Machine-learning estimates, not calculations

Crystal & Functional & Remark & Work of separation [J/m²] \\
\hline
Cu₃Au(111)/S-terminated Ti₂SC(0001) (211 MAX structure) stack & ML-r2SCAN+rVV10 & this method has passed no lab check, and failed one on pairs that react & 1.51 \\
Sb(0001)/HfC(110) (rock salt structure) stack & ML-r2SCAN+rVV10 & this method has passed no lab check, and failed one on pairs that react & 1.89 \\